Q: What does ML-DFT (r2SCAN) give for Ta3Al2C (P4132)?
A: The widest phonon gap is 242 cm-1.